Predictions of a model fitted to DFT for possibly hypothetical materials (not first-principles results).

At the ML-HSE06 + SOC level, In0.125Ga0.875As/InAs0.375P0.625 on InP(001) (remark: this method failed a lab check) shows a hole barrier from the first layer into the second of 0.3 eV.

According to ML-r²SCAN, Li3Ba2USe6 in Cmce (remark: without LO-TO splitting) has a highest zone-center phonon frequency of 359 cm⁻¹.

According to ML-r2SCAN+rVV10, As2Te3(001) grown on Te(10-10) (remark: this method failed a lab check) has a work of separation of 0.3 J/m².

According to ML-r²SCAN, I dissolved in Al at 800 K has a free energy of segregation to grain boundaries of -1.8 eV.

According to an ML model of a dielectric-dependent hybrid + SOC, Sr0.5Ca0.5ZrO3/YGa0.25Lu0.75O3 on SrTiO3(001) (remark: this method failed a lab check) has a hole barrier from the first layer into the second of -0.9 eV.

At the ML-r²SCAN level, the point defect V_Si⁰ in strontium orthosilicate (Sr2SiO4) in C2/c (in the silicon-rich limit) shows a formation energy of 12.9 eV.

According to ML-r²SCAN, paired Ga-on-B and B-on-Ga antisites in Ga5O6(BO3) in Cmc21 (charge: 0) has an energy to exchange two nearby atoms of 1.9 eV.

According to ML-r²SCAN, Cu dissolved in Au at 700 K has a free energy of segregation to grain boundaries of -0.2 eV.

According to ML-r2SCAN+rVV10 with HSE06 band edges, Ag(111)/rutile-structured SiO2(110) has an electron barrier of 3.0 eV.

According to ML-r²SCAN, the (103) surface of HfPd4Au4 in I4/mmm has a work function of 4.7 eV.

At the ML-r²SCAN level, the (1-11) surface of C13H13ClN4O6 in P-1 (from the bulk band edges) shows an ionization potential of 5.9 eV.

According to ML-r2SCAN+rVV10, Au2CSe in Pc has a predicted band gap of 0.0 eV.

According to ML-r2SCAN+U, Ti6PdRuI18O38 in Pnnm has a formation energy of -1.3 eV per atom.

At the ML-r²SCAN level, amorphous Si43Al38La19 oxynitride with 33% N (remark: a learned potential made the glass) shows a formation energy of -2.5 eV/atom.

At the ML-r²SCAN level, ScPt3N in Pm-3m shows a predicted band gap of 0.0 eV.

According to ML-r2SCAN+rVV10 with HSE06 band edges, the Zn2SnO4(101) [spinel (111)]/MgGeP2(110) heterointerface has a valence offset (film less substrate) of -1.8 eV.

At the ML-r²SCAN level, Os5Si in R32 shows a bulk modulus of 360 GPa.

According to ML-HSE06 + SOC, the AlSb/In0.625Al0.1875Ga0.1875As0.75Sb0.25 heterojunction (substrate: InP(001)) (remark: this method failed a lab check) has a hole barrier from the first layer into the second of 0.2 eV.

At the ML-r²SCAN level, the (111) surface of Si(CO3)2 in Pa-3 shows an ionization potential of 8.4 eV.

At the ML-r²SCAN level, the (311) surface of SrInBi2O6 in Fm-3m shows a surface energy of 0.5 J/m².

At the ML-r2SCAN+D3 level, amorphous Se0.46As0.44Sb0.1 (remark: a learned potential made the glass) shows a formation energy of 0.0 eV/atom.

According to ML-HSE, the point defect Pa_As in Ti3Pt4As4 in I-42m (remark: further charges may be stable) has a transition level above valence band (+1/0) of 0.4 eV.

At the ML-r2SCAN+rVV10 level, Ti3SiC2(0001) grown on La2SiO5(10-1) (remark: this method failed a lab check) shows a work of separation of 1.8 J/m².

According to ML-r²SCAN, SrCaZnGa in Amm2 has a bulk modulus of 31 GPa.

At the ML-r2SCAN with HSE06's shift level, amorphous P23Te77 (remark: a learned potential made the glass; this method failed a lab check) shows a predicted Tauc gap of 0.5 eV.

At the ML-r²SCAN level, the point defect V_P⁰ in TlSn2(PO4)3 in R-3c (in the phosphorus-rich limit) shows a formation energy of 13.0 eV.

At the ML-r²SCAN level, a Zr2Si contact to diamond(110) shows an interface energy of 3.6 J/m².

According to ML-r²SCAN, CaInGaO4 in Cmcm has a mean electron effective mass of 0.3 electron masses.

At the ML-r²SCAN level, Yb4HfGe2O12 in Cm shows a mean lattice thermal conductivity with one isotope of each element at 300 K by the Boltzmann equation in r2SCAN of 6 W/(m K).

At the ML-r²SCAN level, Sr4Al9Fe4Cu3 in R3m shows a plasma frequency of 1.8 eV.

According to ML-r2SCAN+D3, amorphous Te0.47As0.32Se0.12Sb0.09 (remark: a learned potential made the glass) has a predicted gap without tail states of 1.1 eV.

According to ML-r2SCAN+rVV10 with HSE06 band edges, monolayer MoTe2 on VN(100) (remark: this method failed a lab check) has an electron barrier of 0.3 eV.